monoclinic Mn2GaTe3Pd4 (P21, No. 4); ML-DFT (r2SCAN); min(E_non-FM) − EFM: -11 meV per magnetic atom
monoclinic Ta6InFeNi5O23 (Cm, No. 8); ML-r2SCAN+U; min(E_non-FM) − EFM: -19 meV per magnetic atom
trigonal Rb3V3O8 (P-3m1, No. 164); ML-DFT (r2SCAN); min(E_non-FM) − EFM: -5 meV per magnetic atom
monoclinic Mg2V3GeF21 (C2/m, No. 12); ML-r2SCAN+U+rVV10; min(E_non-FM) − EFM: -1 meV per magnetic atom